Machine-learning estimates, not calculations

monoclinic HfO2 (P21/c), Si on Hf's site next to interstitial Co / estimated DFT-HSE06 (remark: shallow levels aren't counted) / ε(−1/−2) − Ev 5.17 eV
Si-I, (Oᵢ + Coᵢ) complex / ML-estimated DFT-HSE06 (remark: shallow levels aren't counted) / ε(+1/0) − Ev 1.11 eV
monoclinic HfZrO₄ (hafnium zirconium oxide) (Pc), (Oᵢ + Ga_Hf) complex, ordered alloy / surrogate DFT-HSE06 (remark: shallow levels aren't counted) / ε(+1/−1) − Ev 1.3 eV
θ-Al₂O₃ (C2/m), (Fᵢ + Mg_Al) complex / ML-estimated DFT-HSE06 / complex binding energy (neutral defects, positive means attraction) 1.15 eV
4H-SiC, (Cᵢ + Na_C) complex / estimated DFT-HSE06 / complex binding energy (Na_C⁻¹ + Cᵢ⁺¹ ⇌ (Na_C–Cᵢ)⁰, positive means attraction) 3.63 eV
wurtzite GaN, (Clᵢ + S_N) complex / surrogate DFT-HSE06 / complex binding energy (EF at the VBM, positive means attraction) -0.6 eV